Learned estimates of DFT results for real and hypothetical materials

Calculations on a film of cubic V(100) on monoclinic Nb2O5(100) with ML-r²SCAN+rVV10 with HSE06 band edges (remark: this method failed a lab check) yield an n-type Schottky barrier height of 0.38 eV.

With ML-r²SCAN+rVV10 with HSE06 band edges, we obtain for a film of orthorhombic ZrGe(001) on orthorhombic SrZrO3(001) (remark: this method failed a lab check) an n-type Schottky barrier height of 1.13 eV.

With ML-r²SCAN+rVV10 with HSE06 band edges, we obtain for a film of monoclinic HfTe3(001) on rhombohedral La4Ti3O12(0001) (remark: this method failed a lab check) an n-type Schottky barrier height of 3.27 eV.

With ML-r²SCAN+rVV10 with HSE06 band edges, we obtain for a film of hexagonal MoC(10-10) on cubic ScPtSb(110) (remark: this method failed a lab check) an n-type Schottky barrier height of 0.70 eV.

With ML-r²SCAN+rVV10 with HSE06 band edges, we obtain for Pm-3m YAg(100) on Fm-3m TbN(100) (remark: this method failed a lab check; 4f levels left out) an n-type Schottky barrier height of -0.27 eV.

Calculations on Fm-3m Ir(111) on Immm LiC(011), fit 4 with ML-r²SCAN+rVV10 with HSE06 band edges (remark: this method failed a lab check) yield an n-type Schottky barrier height of 1.10 eV.

With ML-r²SCAN+rVV10 with HSE06 band edges, we obtain for Im-3m Mo(110) on Ia-3 Lu2O3(100) (remark: this method failed a lab check) an n-type Schottky barrier height of 1.92 eV.

Calculations on Im-3m Fe(110) on Pnma NdScO3(100) with ML-r²SCAN+rVV10 with HSE06 band edges (remark: this method failed a lab check; 4f levels left out) yield an n-type Schottky barrier height of 1.99 eV.

With ML-r²SCAN+rVV10 with HSE06 band edges, we obtain for a film of rhombohedral Ti2O3(0001) on tetragonal BaHfN2(001) (remark: this method failed a lab check) an n-type Schottky barrier height of 0.30 eV.

With ML-r²SCAN+rVV10 with HSE06 band edges, we obtain for a film of cubic NdS(100) on cubic PbSe(100) (remark: this method failed a lab check; 4f levels left out) an n-type Schottky barrier height of -0.74 eV.

Calculations on P-3m1 PtSe2(0001) on Pnma BaMgGe(100) with ML-r²SCAN+rVV10 with HSE06 band edges (remark: this method failed a lab check) yield an n-type Schottky barrier height of 0.52 eV.

With ML-r²SCAN+rVV10 with HSE06 band edges, we obtain for a film of hexagonal Ni3N(0001) on cubic ZnGa2O4(100) (remark: this method failed a lab check) an n-type Schottky barrier height of 0.84 eV.

With ML-r²SCAN+rVV10 with HSE06 band edges, we obtain for a film of tetragonal RuO2(110) on hexagonal InN(11-20) (remark: this method failed a lab check) an n-type Schottky barrier height of -0.41 eV.

Calculations on a film of hexagonal TaSi2(0001) on cubic BP(111)A, coincidence cell 3 with ML-r²SCAN+rVV10 with HSE06 band edges (remark: this method failed a lab check) yield an n-type Schottky barrier height of 1.17 eV.

Calculations on P-6m2 TaN(10-10) on Fm-3m K2O(111) with ML-r²SCAN+rVV10 with HSE06 band edges (remark: this method failed a lab check) yield an n-type Schottky barrier height of 2.61 eV.

With ML-r²SCAN+rVV10 with HSE06 band edges, we obtain for a film of hexagonal Ti(0001) on tetragonal YPO4(100), coincidence cell 2 (remark: this method failed a lab check) an n-type Schottky barrier height of 2.49 eV.